Estimates for ideal, clean interfaces

Within ML-estimated r2SCAN+rVV10, P63cm GdInO3(10-10) on Fm-3m LiF(100) is found to have a work of separation of 0.9 J/m². rhombohedral bismuth telluride (0001)/rhombohedral yttrium oxyfluoride (01-12) was studied in ML-estimated r2SCAN+rVV10, where its work of separation equals 0.27 J/m². Within ML-estimated r2SCAN+rVV10, tetragonal manganese(II) fluoride (100)/rhombohedral aluminum fluoride (0001) is found to have a work of separation of 1 J/m². Within ML-estimated r2SCAN+rVV10, orthorhombic V6Si5(010)/orthorhombic titanium monosilicide (110) is found to have a work of separation of 4.59 J/m². Within ML-estimated r2SCAN+rVV10, monoclinic titanium monoxide (20-1)/δ-NbN(100) is found to have a work of separation of 1.62 J/m². the interface between calcium(111) and yttrium orthoaluminate (001) (orthorhombic perovskite structure) was studied in ML-estimated r2SCAN+rVV10 (remark: this method failed a lab check: a work of adhesion's change between two substrates), where its work of separation equals 1.15 J/m². Within ML-estimated r2SCAN+rVV10, hexagonal magnesium diboride (10-10)/wurtzite-derived Mg2PN3(100) (remark: this method failed a lab check: work of separation) is found to have a work of separation of 2.8 J/m². Within ML-estimated r2SCAN+rVV10, C15 YPt2(110)/cubic hafnium dodecaboride (110) is found to have a work of separation of 4.35 J/m². Within ML-estimated r2SCAN+rVV10, orthorhombic YGe(111)/orthorhombic antimony trisulfide (100) (remark: this method failed a lab check: work of separation) is found to have a work of separation of 0.97 J/m². tetragonal praseodymium oxytelluride (101)/hexagonal lead iodide (0001) [4H polytype] was studied in ML-estimated r2SCAN+rVV10, where its work of separation equals 0.24 J/m². Within ML-estimated r2SCAN+rVV10, hexagonal Zr5Si3(10-10)/perovskite gadolinium scandate (001) (remark: this method failed a lab check: work of separation) is found to have a work of separation of 2.58 J/m². the interface between palladium(001) and titanium nitride (110) (rock salt structure) was studied in ML-estimated r2SCAN+rVV10 (remark: this method has passed no lab check, and failed one on pairs that react), where its work of separation equals 3.48 J/m².